Surrogate-model predictions for materials that may not exist (not simulated directly)

* RbNb3O8 (space group Cmcm), (010)-oriented surface, from the bulk band edges: ML-DFT (r2SCAN) ionisation energy 5.58 eV
* BaSm2FeS5 (space group I4/mcm), (101)-oriented surface, from the bulk band edges: ML-hybrid DFT (HSE06) (remark: 4f levels left out) ionisation energy 5.42 eV